Values estimated by a neural network for real and hypothetical materials (not calculations)

| Formula | Space group | Functional | Mean linear thermal expansion at 300 K by r2SCAN [10⁻⁶/K] |
|---|---|---|---|
| Cu₃Cr₃La₃Ge₃N₇ | P4/nmm, tetragonal | ML-r2SCAN, quasi-harmonic to first order | 10.0 |